Output of a DFT surrogate

TlPuS₂Cl (P2₁/m, no. 11) by ML-r²SCAN+rVV10 -> estimated band-gap energy 0.5 eV
amorphous Te73Mg27 oxynitride with 7% N by ML-HSE (remark: a learned potential made the glass) -> estimated electronic band gap taking tail states into account 3.4 eV